Calculated results with some random noise added

α-Al2O3, Cl occupying one O site in the first coordination shell of a single H interstitial; approximate HSE06 (remark: a lower state of Cl_O–H_i(+3) may be missing); transition level above valence band (+3/+2) -0.06 eV
4H-silicon carbide (space group No. 186), fluorine-on-carbon substitution adjacent to a vanadium-on-silicon substitution; approximate HSE06 (remark: F_C–vanadium_Si(+4) may not be converged); E(+4/+3) - E_VBM 0.17 eV
monoclinic HfO2, Ti-on-Hf substitution paired with the N interstitial at nearest-neighbour distance; approximate HSE06 (remark: Ti_Hf–N_i(-3) can rearrange into a lower defect; Ti_Hf–N_i can rearrange into a lower defect); transition level above valence band (-1/-3) 3.91 eV